Estimates from a network trained on simulations for known or invented materials (not calculations)

an ML model of a dielectric-dependent hybrid + SOC run on NaTaO3/KTaxNb1−xO3 (x = 0.5) heterojunction on a (001) SrSnO3 substrate (remark: this method failed a lab check) finished: hole barrier from the first layer into the second = -0.12 eV
ML-r²SCAN run on crystalline HfTiN2 on amorphous HfSiO4 (remark: a learned potential made the glass) finished: unrelaxed work of separation = 1.50 J/m²
ML-r²SCAN with HSE06 band edges run on Al3AgAs2S2 [P-4m2], sulfur vacancy (VS), growth conditions most conducive to defect formation (remark: further charges may be stable) finished: formation energy with Fermi level in mid gap = 1.80 eV
ML-r²SCAN with HSE06's shift run on a-B29.9Ti8.4O61.7 (remark: a learned potential made the glass; this method failed a lab check) finished: estimated Tauc gap = 4.76 eV